At the ML-G0W0 with spin-orbit coupling level, Sr<sub>7</sub>CaCd<sub>4</sub>Se<sub>12</sub> (space group C2/m) shows an estimated band gap of 3.0 eV.

According to ML-r2SCAN+U+rVV10, a neutral O vacancy in Ce(SO4)(OH) (space group P21/c) (O-rich) has an energy of formation of 2.6 eV.

At the ML-r2SCAN meta-GGA level, TlGaF<sub>6</sub> (space group R-3) shows a high-frequency relative permittivity of 2.6.

According to ML-r2SCAN meta-GGA, melt-quenched amorphous Zn<sub>14.6</sub>In<sub>11</sub>Sn<sub>9.8</sub>P<sub>3.9</sub>O<sub>60.6</sub> (remark: a learned potential made the glass) has a low-frequency dielectric constant of 14.